Learned estimates of DFT results for materials that may not exist.

Compound  Method  Remark  Formation energy [eV/atom]
a-Hf$_{0.35}$Mg$_{0.33}$Lu$_{0.32}$O$_{1.51}$  ML-r2SCAN+rVV10  a learned potential made the glass  -3.52